Output of a DFT surrogate for known or invented materials (not calculations)

Crystal	Method	Remark	Effective metal work function [eV]
Ta3Ti on an a-Al2O3 substrate	ML-r2SCAN meta-GGA	a learned potential made the glass; this method failed a lab check	3.79
largely disordered TaZr on an a-HfSiO4 substrate	ML-r2SCAN meta-GGA	a learned potential made the glass; this method failed a lab check	3.93
Zn3Ta on amorphous HfO2	ML-r2SCAN meta-GGA	a learned potential made the glass; this method failed a lab check	3.79
Ni3Zr on an a-ZrO2 substrate, with 7 O/nm² at the interface	ML-r2SCAN meta-GGA	a learned potential made the glass; this method failed a lab check	4.18
crystalline Ru3Al on amorphous Al2O3 with 2 O/nm² between them	ML-r2SCAN meta-GGA	a learned potential made the glass; this method failed a lab check	4.83
largely disordered Cu3Zr on an a-Al2O3 substrate	ML-r2SCAN meta-GGA	a learned potential made the glass; this method failed a lab check	3.80
MoZr on an a-HfO2 substrate, with 2 O/nm² at the interface	ML-r2SCAN meta-GGA	a learned potential made the glass; this method failed a lab check	3.67
Rh3Ru on an a-Al2O3 substrate	ML-r2SCAN meta-GGA	a learned potential made the glass; this method failed a lab check	4.75